- Ag1 Ga1 Li2 [#216]: ML-r2SCAN meta-GGA reflectivity for light of wavelength 550 nm 90 %
- Ge9H12N2O5 [P21]: ML-r²SCAN+SOC energy separation of the spin-split valence bands 0.8 meV
- Li1 Mn2 Na1 O8 [#155]: ML-r²SCAN+U+rVV10 largest atomic magnetic moment 1.3 μB
- Mg3 S5 Sr2 [#2]: ML-r2SCAN meta-GGA splitting of the top two valence bands 0.11 eV
- Mg4SnTeO9 [Pccn]: ML-r2SCAN meta-GGA density ρ 4.8 g/cm³
- Cu1 H12 Li1 Mn14 N6 Te2 [#15]: ML-r²SCAN+rVV10 energy of the next same-spin conduction band above the lowest conduction band 0.0 eV
- BaBiSb(PO4)2 [P-1]: ML-r²SCAN+U and HSE06 sum of infrared (IR) band intensities 10654 km/mol
- O1 Sc2 Si1 [#59]: ML-r2SCAN meta-GGA solar absorptance αs (opaque) 55 %
- Mg3 O5 Zr1 [#29]: ML-r2SCAN meta-GGA estimated dE_g^dir/d ln V -0.1 eV
- Ba3Mg7Ga4 [C2/m]: ML-r2SCAN meta-GGA absorption cross section per unit volume of a small sphere in water from 700 to 1350 nm 5.7 μm²/μm³
- K12Mg4Br15Cl5 [I4/mcm]: ML-r²SCAN+SOC energy separation of the spin-split valence bands 0.0 meV
- BiCuO2 [Pm]: ML-r2SCAN meta-GGA hydrostatic pressure coefficient of the energy gap -14 meV/GPa